# Values estimated by a neural network (not first-principles results)

When the YRh₂/c-BN(001) contact is calculated with ML-DFT (r2SCAN), the interface energy per unit area is 3.35 J/m². When the sodium/aluminum nitride (0001̄) contact is calculated with ML-DFT (r2SCAN), the interface energy per unit area is 1.86 J/m². We ran ML-DFT (r2SCAN) on the Ir₂Si/zinc oxide (0001) contact and found that its interface energy per unit area is 0.50 J/m². When the ZrCu₅/InAlAs₂(110) contact is calculated with ML-DFT (r2SCAN), the interface energy per unit area is 0.61 J/m². We ran ML-DFT (r2SCAN) on the IrSn/gallium nitride (0001̄) contact and found that its interface energy per unit area is 1.53 J/m². We ran ML-DFT (r2SCAN) on WNi4 on GaAs(001) and found that its interface energy per unit area is 0.91 J/m². When the YPd₃/InGaP₂(110) contact is calculated with ML-DFT (r2SCAN), the interface energy per unit area is 0.07 J/m². When the iridium monosilicide/InGaP₂(001) contact is calculated with ML-DFT (r2SCAN), the interface energy per unit area is 1.26 J/m². When the strontium/aluminum nitride (0001̄) contact is calculated with ML-DFT (r2SCAN), the interface energy per unit area is 1.36 J/m². We ran ML-DFT (r2SCAN) on the barium monogermanide/gallium phosphide (100) contact and found that its interface energy per unit area is -0.10 J/m². We ran ML-DFT (r2SCAN) on the niobium monoboride/zinc sulfide (001) contact and found that its interface energy per unit area is 1.29 J/m². We ran ML-DFT (r2SCAN) on the titanium disilicide/F-terminated diamond(111) contact and found that its interface energy per unit area is -4.09 J/m². When the Zr₃Si₂/β-Ga₂O₃(100) contact is calculated with ML-DFT (r2SCAN), the interface energy per unit area is -2.42 J/m². We ran ML-DFT (r2SCAN) on the dysprosium/zinc oxide (0001) contact and found that its interface energy per unit area is -7.10 J/m². We ran ML-DFT (r2SCAN) on the Hf₂Au/gallium nitride (0001) contact and found that its interface energy per unit area is -0.23 J/m². When the MgLa/aluminum arsenide (001) contact is calculated with ML-DFT (r2SCAN), the interface energy per unit area is -1.34 J/m².